Estimates, from a fitted model

Columns: ML-estimated volume per atom [Å³]; ML-estimated thermal conductivity [W/m·K]
LiPRb2S4 26.7 0.88
MgMnSe4Si 24.1 1.46
B3O9Rb6Tb 17.65 1.14
Co5Cr3 (Ibam, no. 72) 11.33 17.1
Bi2MnS5Tl2 25.1 0.57
EuNaSe3 26.1 1.11
GeK2MgSe4 27.2 1.00
Ho7InO4Si12 18.14 7.3
Nb0.98Ta0.02S2 19.52 10.5
ClCuNb2O7Tb 14.30 2.26
TmIn4Ni2 19.23 28.9
CsTe2 43.2 0.59
Cr2O9V3 10.94 3.96
LaNaO12P4 13.16 2.34
Co2MoO9Sm2 12.01 1.89
SrMgRh 23.9 24.2
TaBr2O 22.7 2.47
Cd3Pt 18.83 58
RbNaY2Mo4O16 14.22 2.55
LaLiO8Se2 13.24 2.16
B4Cs2O7 (P-1, no. 2) 14.62 2.22
Fe3La 17.11 7.4
O12S3Tl2Zn2 14.09 1.21
GaH5C2SeI3 21.4 1.20
Bi2La2Na2O10Te 14.81 1.03
Na0.467K0.4623Rb0.0047Li0.066NbO3 12.84 2.13
Cl4H6N2Rh4Se 14.19 2.04
As2PbSe6 26.4 0.80
Ba1.6Sr0.4LaIrO6 15.41 1.49
Rh4Tb3Zn 18.40 30.4
Au0.9Cu0.1I 31.8 0.53
C7CrF2LiNO5 14.57 2.38